Calculated results with some random noise added

When the Ca_Hf-Ta_Hf pair in monoclinic HfO2 in P21/c is calculated with approximate HSE06, the binding energy (Fermi level at the conduction band's bottom) is -0.45 eV.
We ran approximate HSE06 on an oxygen vacancy beside substitutional magnesium on the aluminum sublattice in alpha-Al2O3 in R-3c and found that its binding energy (positive if they attract) (Mg_Al(-1) + v_O(+2) → Mg_Al–v_O(+1)) is 1.54 eV.
We ran approximate HSE06 on B in place of one Si atom paired with Hf substituting for Si in α-quartz SiO2 and found that its binding energy of the -1 complex is 0.21 eV.
When Cu on Ga's site next to Si on As's site in ZB GaAs is calculated with approximate HSE06 (remark: Cu_Ga–Si_As can rearrange into a lower defect), the binding energy (positive if they attract) (Cu_Ga(0) + Si_As(-1) → Cu_Ga–Si_As(-1)) is 0.57 eV.
We ran approximate HSE06 on the S_Si-V_Si pair in silicon and found that its binding energy (attraction positive) for S_Si(0) + v_Si(-1) → S_Si–v_Si(-1) is 2.69 eV.
When a single N vacancy with one Ca atom in place of a host Ga atom as its nearest neighbour in wurtzite GaN is calculated with approximate HSE06, the binding energy (positive if they attract) (between neutral defects) is 4.13 eV.
When the nearest-neighbour pair of a vacancy left by a missing C atom and an empty C lattice site in 4H-SiC is calculated with approximate HSE06, the complex binding energy for total charge -2 is 1.54 eV.
We ran approximate HSE06 on the C_O-F_O pair in β-Ga2O3 (remark: C_O–F_O(+5) may not be converged) and found that its stabilization energy of the pair in C_O(+4) + F_O(+1) → C_O–F_O(+5) is -1.14 eV.